Rough figures, taken from calculations and perturbed at random

Task: estimate the approximate HSE06 result for the O_i defect directly beside Cl occupying one O site in sapphire (Al2O3) (remark: Cl_O–O_i(+5) can rearrange into a lower defect; Cl_O–O_i(+5) has rearranged away from the named sites; Cl_O–O_i(+5) may not be converged; the host may rearrange around O_i(+2)).
Answer: binding energy at E_F = the valence band's top 0.23 eV

Q: What does approximate HSE06 give for a single H interstitial paired with the V_Ca defect at nearest-neighbour distance in fluorite CaF2 (remark: the host may rearrange around v_Ca–H_i(+1); the host may rearrange around v_Ca(0))?
A: The binding energy of the complex formed via v_Ca(0) + H_i(+1) → v_Ca–H_i(+1) is 1.38 eV.

Task: estimate the approximate HSE06 result for a nearest-neighbor pair of interstitial H and substitutional Si on the C sublattice in diamond.
Answer: binding energy (positive if they attract) (Si_C(0) + H_i(+1) → Si_C–H_i(+1)) 0.08 eV

Q: What does approximate HSE06 give for substitutional carbon on the gallium sublattice next to a Mg_Ga substitution in wurtzite GaN?
A: The binding energy of the 0 complex is 0.65 eV.